amorphous La52Co43Ba5 oxide by ML-r²SCAN+rVV10 (remark: a learned potential made the glass) => mass density 6.03 g/cm³
(Si0.68Zr0.17Hf0.15)O2 glass by ML-r²SCAN+rVV10 (remark: a learned potential made the glass) => mass density 3.60 g/cm³